Machine-learned estimates follow: all values approximate what the named method would give, and none is a calculation or measurement. Some random noise has been added.

In the case of Al(111) on Nb-ended aluminium diboride-type NbB2(0001) with O at 2/3 monolayer coverage where the two meet (remark: this method has passed no lab check, and failed one on pairs that react), the film-substrate work of separation (including relaxation, with the impurity remaining on the surface where it is more stable) from surrogate r2SCAN+rVV10 is 2.15 J/m².
Here the relaxed work of separation (impurity left on the energetically preferred surface) for the NiAl(110)/Si-ended CoSi(111) (FeSi structure) interface after the addition of B at 11.3 atoms per nm² (remark: this method has passed no lab check, and failed one on pairs that react) is given by surrogate r2SCAN+rVV10 as 3.0 J/m².
In surrogate r2SCAN, the relaxed film-substrate work of separation associated with Pb(001)/Ti-ended 211 MAX-type Ti2AlC(0001) with 1.1e15 atoms/cm² of C between film and substrate (remark: not checked against measurements) is 0.93 J/m2.
Next is the interface between In(101) and Nb-ended NbB2(0001) (aluminium diboride structure) containing 4.0e14 Ti atoms per square centimetre (remark: not checked against measurements), where surrogate r2SCAN puts the relaxed separation work (lower of the values for leaving the impurity on the film or on the substrate) at about 3.2 J/m².
As for Ir(111) deposited over 8.7e14 atoms/cm² of F on Sr2TiO4(001) (K2NiF4 structure) (remark: this method failed a lab check: a work of adhesion's change between two substrates), the relaxed work of separation with surrogate r2SCAN+rVV10 comes out at 1.6 J/m².
